Ti2ZnBa4 (Cmcm); ML-r²SCAN; plasma frequency: 1.43 eV
amorphous Si0.24N0.2H0.56 (1.859 g/cc); ML-r²SCAN (remark: a learned potential made the glass); static dielectric constant: 5.09